Values estimated by a neural network for materials that may not exist

ML-r2SCAN+rVV10 run on film of Rh(001) on FeB-structured TiB(210) (remark: this method failed a lab check) finished: interfacial work of separation = 5.47 J m⁻²
ML-r2SCAN+rVV10 run on film of Pt(111) on Ti-terminated 312 MAX-structured Ti3AlC2(0001) (remark: this method failed a lab check) finished: interfacial work of separation = 6.12 J m⁻²
ML-r2SCAN+rVV10 run on film of Pb(001) on rock salt-structured ZrN(110) (remark: this method failed a lab check) finished: interfacial work of separation = 1.71 J m⁻²
ML-r2SCAN+rVV10 run on film of CoAl(110) on zircon-structured ScPO4(100) (remark: this method failed a lab check) finished: interfacial work of separation = 0.68 J m⁻²
ML-r2SCAN+rVV10 run on film of Cd(0001) on CrB-structured VB(101) (remark: this method failed a lab check) finished: interfacial work of separation = 1.97 J m⁻²
ML-r2SCAN+rVV10 run on film of Bi(0001) on δ-MoN-structured MoN(10−11) (remark: this method failed a lab check) finished: interfacial work of separation = 1.29 J m⁻²
ML-r2SCAN+rVV10 run on AgMg(110) on CdF2(111) (fluorite structure) (remark: this method failed a lab check) finished: interfacial work of separation = 1.23 J m⁻²
ML-r2SCAN+rVV10 run on film of Ir(001) on Al-terminated 312 MAX-structured Ti3AlC2(0001) (remark: this method failed a lab check) finished: interfacial work of separation = 5.40 J m⁻²
ML-r2SCAN+rVV10 run on film of NiAl(110) on rutile-structured SnO2(110) (remark: this method failed a lab check) finished: interfacial work of separation = 1.79 J m⁻²
ML-r2SCAN+rVV10 run on Bi(0001) on AlF3(01−12) (rhombohedral trifluoride structure) (remark: this method failed a lab check) finished: interfacial work of separation = 0.23 J m⁻²
ML-r2SCAN+rVV10 run on film of Pt(001) on Fe2P-structured Pd2Si(11−21) (remark: this method failed a lab check) finished: interfacial work of separation = 4.00 J m⁻²
ML-r2SCAN+rVV10 run on Na(110) on SnO2-ended BaSnO3(001) (cubic perovskite structure) (remark: this method failed a lab check) finished: interfacial work of separation = 1.66 J m⁻²
ML-r2SCAN+rVV10 run on film of Bi(0001) on Mo-terminated A15-structured Mo3Si(001) (remark: this method failed a lab check) finished: interfacial work of separation = 1.71 J m⁻²
ML-r2SCAN+rVV10 run on film of Ir(111) on Nb-terminated aluminium diboride-structured NbB2(0001) (remark: this method failed a lab check) finished: interfacial work of separation = 6.33 J m⁻²
ML-r2SCAN+rVV10 run on film of Pb(111) on fluorite-structured BaF2(110) (remark: this method failed a lab check) finished: interfacial work of separation = 0.27 J m⁻²
ML-r2SCAN+rVV10 run on film of Sn(100) on rock salt-structured LiCl(001) (remark: this method failed a lab check) finished: interfacial work of separation = 0.25 J m⁻²
ML-r2SCAN+rVV10 run on Ru(0001) on Ti-ended Ti2AlC(0001) (211 MAX structure) (remark: this method failed a lab check) finished: interfacial work of separation = 5.87 J m⁻²
ML-r2SCAN+rVV10 run on Ga(010) on AlF3(10−10) (rhombohedral trifluoride structure) (remark: this method failed a lab check) finished: interfacial work of separation = 0.20 J m⁻²
ML-r2SCAN+rVV10 run on film of Cd(0001) on Ta-terminated TaN(10−12) (tungsten carbide type) (remark: this method failed a lab check) finished: interfacial work of separation = 2.52 J m⁻²
ML-r2SCAN+rVV10 run on film of Co(0001) on rhenium diboride-structured ReB2(10−10) (remark: this method failed a lab check) finished: interfacial work of separation = 4.74 J m⁻²
ML-r2SCAN+rVV10 run on film of TiN(001) on B-terminated aluminium diboride-structured ScB2(11−21) (remark: this method failed a lab check) finished: interfacial work of separation = 2.36 J m⁻²
ML-r2SCAN+rVV10 run on film of Ba(110) on Co2Si-structured Ni2Si(210) (remark: this method failed a lab check) finished: interfacial work of separation = 2.17 J m⁻²
ML-r2SCAN+rVV10 run on film of Ca(001) on GeO2(101) (rutile type) (remark: this method failed a lab check) finished: interfacial work of separation = 3.51 J m⁻²
ML-r2SCAN+rVV10 run on film of Al(001) on wolframite-structured InTaO4(010) (remark: this method failed a lab check) finished: interfacial work of separation = 1.67 J m⁻²
ML-r2SCAN+rVV10 run on film of Ta(110) on litharge-structured PbO(001) (remark: this method failed a lab check) finished: interfacial work of separation = 1.00 J m⁻²
ML-r2SCAN+rVV10 run on Mo(110) on IrSi(010) (MnP structure) (remark: this method failed a lab check) finished: interfacial work of separation = 4.77 J m⁻²
ML-r2SCAN+rVV10 run on film of CoAl(110) on CrB-structured VB(111) (remark: this method failed a lab check) finished: interfacial work of separation = 4.37 J m⁻²
ML-r2SCAN+rVV10 run on film of Au(111) on thortveitite-structured Y2Si2O7(111) (remark: this method failed a lab check) finished: interfacial work of separation = 0.64 J m⁻²
ML-r2SCAN+rVV10 run on film of Li(110) on scheelite-structured CaMoO4(001) (remark: this method failed a lab check) finished: interfacial work of separation = 1.29 J m⁻²
ML-r2SCAN+rVV10 run on film of Sr(001) on SiO2(101) (α-cristobalite type) (remark: this method failed a lab check) finished: interfacial work of separation = 0.45 J m⁻²
ML-r2SCAN+rVV10 run on film of CuZn(110) on tugarinovite-structured WO2(111) (remark: this method failed a lab check) finished: interfacial work of separation = 1.40 J m⁻²
ML-r2SCAN+rVV10 run on film of Au(001) on ruthenium diboride-structured OsB2(210) (remark: this method failed a lab check) finished: interfacial work of separation = 2.60 J m⁻²